These calculated values have been blurred a little, so none is exact

crystal; symmetry; case; functional; result
zinc-blende silicon carbide; -; B_C–H_i pair; approximate HSE; binding energy of the complex (neutral pair from neutral constituents, positive means attraction) 3.11 eV
monoclinic hafnium oxide; P21/c; Sc_Hf–Cu_i pair; approximate HSE; (+2/+1) defect level above the top of the valence band 1.32 eV
alpha-alumina; R-3c; Hf_Al–N_O pair; approximate HSE; binding energy of the complex ((Hf_Al-N_O) (q = -2) formed from Hf_Al (q = -1) + N_O (q = -1), positive means attraction) -0.34 eV